Predictions of a model fitted to DFT for materials that may not exist (not first-principles results).

Calculations on the In0.5625Al0.4375As0.4375P0.5625/AlGaP (31.25% Al) heterojunction, coherently strained to (110)-oriented AlP0.375Sb0.625 with ML-HSE06 with spin–orbit coupling (remark: this method failed a lab check) yield a barrier height for electrons going from In0.5625Al0.4375As0.4375P0.5625 to Al0.3125Ga0.6875P of -0.27 eV.